Surrogate-model predictions

Q: What does ML-predicted HSE06 give for the nearest-neighbour configuration of Cd occupying one Hf site and the C-on-O substitution in monoclinic HfO2 in P21/c?
A: The binding energy (positive if they attract) (C_O(-2) + Cd_Hf(-2) → C_O–Cd_Hf(-4)) is -1.04 eV.